{"formula": "Ca2Rh3ClGa4", "sg": "P21/m", "xc": "ML-DFT (r2SCAN)", "R at λ = 633 nm [%]": 59}
{"formula": "Rh5Ru2", "sg": "C2/c", "xc": "ML-DFT (r2SCAN)", "ratio of bulk to shear moduli (K/G)": 1.8}